Surrogate-model predictions

When P63/mmc Tc(0001) on I4/mmm TiH2(101) is calculated with surrogate r2SCAN+rVV10, the ideal work of separation is 3.6 J m⁻².